RbNi8Ag7F24 [C2/c], F migration by the vacancy mechanism, charge: -1, path: the easiest by ML-HSE06 on a learned potential's paths -> migration barrier 0.38 eV
Na4Zn2CdGeO7 [R-3] by ML-r2SCAN, quasi-harmonic to first order -> mean linear thermal expansion at 300 K by r2SCAN 14.3 10⁻⁶/K